Properties predicted by machine learning for real and hypothetical materials (not simulated directly):

## amorphous Si₀.₀₄Sb₀.₁₅Se₀.₇₄S₀.₀₇
ML-r2SCAN+D3 results
remark: a learned potential made the glass
formation energy: 0.0 eV/atom

## amorphous silicon tantalum oxynitride (Ta/(Si+Ta) = 0.25, N/(N+O) = 0.05)
ML-r2SCAN meta-GGA results
remark: a learned potential made the glass
formation energy: -2.8 eV/atom

## amorphous Si21S79
ML-r2SCAN+D3 results
remark: a learned potential made the glass
formation energy: -0.4 eV/atom

## amorphous Ga₀.₁Te₀.₃₈Se₀.₅₂
ML-r2SCAN+D3 results
remark: a learned potential made the glass
formation energy: -0.1 eV/atom

## amorphous Ti₀.₇₈Sr₀.₁₁Si₀.₁₁O₁.₈₉
ML-r2SCAN meta-GGA results
remark: a learned potential made the glass
formation energy: -2.9 eV/atom

## amorphous germanium strontium oxynitride (Sr/(Ge+Sr) = 0.13, N/(N+O) = 0.32)
ML-r2SCAN meta-GGA results
remark: a learned potential made the glass
formation energy: -1.7 eV/atom

## amorphous Ga₀.₄₇As₀.₁₁Se₀.₃₆S₀.₀₆
ML-r2SCAN+D3 results
remark: a learned potential made the glass
formation energy: -0.6 eV/atom

## amorphous Ge34Sb22Si4Se40
ML-r2SCAN+D3 results
remark: a learned potential made the glass
formation energy: -0.1 eV/atom